A fitted model's guesses (not simulated directly)

ML-r2SCAN meta-GGA predicts that tetragonal K2Mg2RhSb3O12 in P-4 has a bulk modulus B of 82 GPa.
ML-r2SCAN meta-GGA gives rhombohedral MgAl3ZrN5 in R3m an electron effective mass m* of 0.72 m_e.
ML-r²SCAN+rVV10 gives Ga5BiSb3P in R3m a bulk modulus B of 57 GPa.
ML-r²SCAN+rVV10 gives amorphous Si83B17 oxynitride with 22% N (remark: a learned potential made the glass) a ΔE_f of -2.40 eV/atom.
ML-r2SCAN meta-GGA gives monoclinic CaYGe2 in C2/m a predicted energy band gap of 0.00 eV.
ML-r2SCAN meta-GGA gives monoclinic Cd2ZnInGaAs2Se2S in Cm a predicted energy band gap of 0.73 eV.
ML-r²SCAN+rVV10 with HSE06 band edges gives a Ti2CCl2 contact to 1L-HfS2 (remark: this method failed a lab check) an n-SBH of 0.25 eV.
ML-r²SCAN+rVV10 with HSE06 band edges gives the Cu_i defect in orthorhombic Cu3VTe2Se2 in Cmm2 (in the growth that favours it most) (remark: further charges may be stable) a defect formation energy with E_F halfway between the VBM and CBM of 0.85 eV.
ML-r2SCAN meta-GGA gives Fe4Ni2Pt in Cmmm a predicted energy band gap of 0.00 eV.
ML-r2SCAN meta-GGA predicts that amorphous SiO2/HfO2 with an oxide layer of 50% C and 50% Yb (remark: a learned potential made the glass; this method failed a lab check; the HfO2 is largely crystalline) has a ΔV_th of -0.293 V.
ML-r2SCAN meta-GGA gives HfO2 with a Cu3Ga overlayer (remark: a learned potential made the glass; this method failed a lab check) a gate electrode EWF of 4.02 eV.
ML-r²SCAN+rVV10 with HSE06 band edges gives the BaO2(001) (I4/mmm)/TiO2(112) (I41/amd) interface an E_v(BaO2) - E_v(TiO2) of 2.49 eV.